Estimated by a model fitted to DFT

crystal  symmetry  system  theory  result
3C-SiC  F$\bar{4}$3m  complex of a substitutional Pd impurity at the C site and a substitutional Ge impurity at the Si site  ML-HSE06  complex binding energy (positive = bound) for Ge$_\text{Si}^{×}$ + Pd$_\text{C}^{••}$ → (Ge$_\text{Si}$–Pd$_\text{C}$)$^{••}$ 0.16 eV
low quartz (SiO$_2$)  -  complex of a substitutional Ga impurity at the Si site and a substitutional Ag impurity at the Si site  estimated HSE06  complex binding energy (positive = bound) for neutral pair from neutral constituents 1.27 eV
c-Si  -  complex of Co at an interstitial site and a substitutional Te dopant  ML-estimated HSE06  complex binding energy (positive = bound) for neutral pair from neutral constituents 0.45 eV
α-Al$_2$O$_3$  -  complex of a substitutional W impurity at the Al site and a substitutional Si impurity at the Al site  ML-predicted HSE06  complex binding energy (positive = bound) for Si$_\text{Al}$′ + W$_\text{Al}$′ → (Si$_\text{Al}$–W$_\text{Al}$)′′ 1.29 eV
β-Si3N4  P63/m  As on N's site next to Ge on Si's site  surrogate HSE06  complex binding energy (positive = bound) for As$_\text{N}^{••}$ + Ge$_\text{Si}^{×}$ → (As$_\text{N}$–Ge$_\text{Si}$)$^{••}$ 0.57 eV
sphalerite-type CdTe  -  complex of a substitutional Nb impurity at the Cd site and a substitutional Br impurity at the Te site  ML-estimated HSE06  complex binding energy (positive = bound) for Br$_\text{Te}^{•}$ + Nb$_\text{Cd}^{×}$ → (Br$_\text{Te}$–Nb$_\text{Cd}$)$^{•}$ 0.23 eV
wurtzite AlN  P63mc  As on N's site next to a vacancy of Al  estimated HSE06  complex binding energy (positive = bound) for As$_\text{N}^{•}$ + Va$_\text{Al}^{×}$ → (As$_\text{N}$–Va$_\text{Al}$)$^{•}$ 5.39 eV
α-SnO  P4/nmm  complex of a substitutional Na impurity at the Sn site and a substitutional C impurity at the O site  ML-HSE06  complex binding energy (positive = bound) for Fermi level at the conduction band minimum -0.08 eV
baddeleyite-type HfO$_2$  -  complex of a substitutional Sc impurity at the Hf site and a substitutional P impurity at the Hf site  surrogate HSE06  complex binding energy (positive = bound) for P$_\text{Hf}^{•}$ + Sc$_\text{Hf}^{×}$ → (P$_\text{Hf}$–Sc$_\text{Hf}$)$^{•}$ 0.47 eV
wurtzite ZnO  -  complex of a substitutional Sc impurity at the Zn site and a substitutional S impurity at the O site  estimated HSE06  complex binding energy (positive = bound) for S$_\text{O}^{×}$ + Sc$_\text{Zn}^{•}$ → (S$_\text{O}$–Sc$_\text{Zn}$)$^{•}$ -0.22 eV
tetragonal SrTiO$_3$  -  complex of N at an interstitial site and a substitutional Ge impurity at the Sr site  surrogate HSE06  complex binding energy (positive = bound) for Ge$_\text{Sr}^{••}$ + N$_\text{i}$′ → (Ge$_\text{Sr}$–N$_\text{i}$)$^{•}$ 1.03 eV
diamond-cubic Ge  Fd-3m  P on Ge's site next to Se on Ge's site  estimated HSE06  complex binding energy (positive = bound) for neutral pair from neutral constituents 0.47 eV
zinc blende AlAs  -  complex of a vacant Al site and a substitutional N impurity at the As site  ML-estimated HSE06  complex binding energy (positive = bound) for neutral pair from neutral constituents 0.16 eV
cubic InP  F$\bar{4}$3m  complex of a substitutional N impurity at the P site and a substitutional Fe impurity at the In site  ML-predicted HSE06  complex binding energy (positive = bound) for neutral pair from neutral constituents 0.07 eV
HfSiO4  I41/amd  Mn on Si's site next to a vacancy of Hf  surrogate HSE06  complex binding energy (positive = bound) for Fermi level at the valence band maximum -0.64 eV
bixbyite In$_2$O$_3$  -  complex of a substitutional Mg impurity at the In site and a substitutional Li impurity at the In site  ML-predicted HSE06  complex binding energy (positive = bound) for Fermi level in the middle of the gap 0.34 eV
fluorite CaF$_2$  -  complex of a substitutional Re impurity at the Ca site and a substitutional P impurity at the Ca site  ML-HSE06  complex binding energy (positive = bound) for P$_\text{Ca}^{•}$ + Re$_\text{Ca}^{••}$ → (P$_\text{Ca}$–Re$_\text{Ca}$)$^{•••}$ 0.19 eV
rutile SnO2  P42/mnm  P on O's site next to Zn on Sn's site  ML-estimated HSE06  complex binding energy (positive = bound) for neutral pair from neutral constituents 3.91 eV
C  Fd$\bar{3}$m  complex of Li at an interstitial site and Fe at an interstitial site  ML-estimated HSE06  complex binding energy (positive = bound) for neutral pair from neutral constituents 2.54 eV
rhombohedral LaAlO$_3$  -  complex of Co at an interstitial site and a substitutional C impurity at the O site  estimated HSE06  complex binding energy (positive = bound) for C$_\text{O}^{••}$ + Co$_\text{i}^{•}$ → (C$_\text{O}$–Co$_\text{i}$)$^{•••}$ 0.97 eV
B1 MgO  -  complex of N at an interstitial site and a substitutional Ag impurity at the Mg site  ML-HSE06  complex binding energy (positive = bound) for Fermi level in the middle of the gap 0.26 eV
zinc blende SiGe  -  complex of H at an interstitial site and Cr at an interstitial site, ordered alloy  ML-predicted HSE06  complex binding energy (positive = bound) for Fermi level in the middle of the gap 1.11 eV
α-GaN  -  complex of a substitutional Se impurity at the N site and a substitutional Mg impurity at the Ga site  ML-HSE06  complex binding energy (positive = bound) for Fermi level at the valence band maximum 0.49 eV
rutile GeO$_2$  -  complex of a substitutional S impurity at the O site and a substitutional Li impurity at the Ge site  surrogate HSE06  complex binding energy (positive = bound) for Fermi level in the middle of the gap 2.04 eV